Q: What does ML-r²SCAN give for the (001) surface of MgIn2CoGe2 (Pnma)?
A: The work function is 4.00 eV.

Q: What does ML-r²SCAN give for Cs5 Cu2 F15 Os1 Rb1 (P-1)?
A: The hole mass is 26.5 m_e.

Q: What does ML-r2SCAN on a learned potential's paths give for interstitial germanium diffusion in Al1 Ge3 N5 (P21) (ion charge: 1, path: the easiest)?
A: The migration barrier is 0.85 eV.

Q: What does ML-r²SCAN give for a neutral oxygen vacancy (VO) in Ba1 Ca2 O15 Sn6 (P1) (O-rich)?
A: The formation energy is 3.81 eV.

Q: What does ML-r2SCAN with HSE06 band edges give for an oxygen-on-arsenic substitution (OAs) in As1 Bi1 Ir2 Ti2 (Pm) (in the growth that favours it most) (remark: further charges may be stable)?
A: The formation energy with Fermi level in mid gap is 5.53 eV.

Q: What does ML-r2SCAN+rVV10 give for Be(0001) on HfSi(111) (FeB structure) (remark: this method failed a lab check)?
A: The work of separation is 2.78 J/m².

Task: estimate the ML-r²SCAN result for a Bi2 Zr1(10-10) slab (P6222).
Answer: surface energy 0.68 J/m2

Q: What does ML-r²SCAN give for Ba8 Pd1 Rh3 (R-3m)?
A: The phonon-limited resistivity at 300 K is 42.8 μΩ cm.